Predictions of a model fitted to DFT for known or invented materials (not simulated directly).

crystal, symmetry, functional, interband imaginary permittivity ε″ at 1.5 eV
YMgNi2, Amm2, ML-DFT (r2SCAN), 26
Sr8ZnInP, R3m, ML-DFT (r2SCAN), 13
Y4Sb3Se, R-3m, ML-DFT (r2SCAN), 7
Ca5Pd2Au2, Cmce, ML-DFT (r2SCAN), 17
MgPd2Nb, P4/mmm, ML-DFT (r2SCAN), 29
La2Ag3Al, Fmmm, ML-DFT (r2SCAN), 20
TiCrIrAl, F-43m, ML-DFT (r2SCAN), 15
TiPd3, P63/mmc, ML-DFT (r2SCAN), 44
Ba3Hf3Mg3Zr4SiPt7, I-4m2, ML-DFT (r2SCAN), 18
La2Y3Al9, C2, ML-DFT (r2SCAN), 27
La2GeAl, Amm2, ML-DFT (r2SCAN), 18
Ca3AlGa2Co2Ru4, I4/mmm, ML-DFT (r2SCAN), 21
LaMg2FGa, I41/amd, ML-DFT (r2SCAN), 23
TaMn2Nb2Si3, Immm, ML-DFT (r2SCAN), 28
Pd9Ga2Te, P4/mmm, ML-DFT (r2SCAN), 42
MgTa4N4, I4/m, ML-DFT (r2SCAN), 29